GaAsP (P content 6.25%)–In0.125Al0.125Ga0.75As0.9375Sb0.0625 heterointerface (substrate: Si0.5Ge0.5(001)) by ML-HSE06 + spin-orbit coupling (remark: this method failed a lab check) => hole barrier from the first layer into the second -0.14 eV
CoAl(110) on Ga2O3(0001) (corundum structure) by ML-r2SCAN+rVV10 with HSE06 band edges => electron barrier 1.12 eV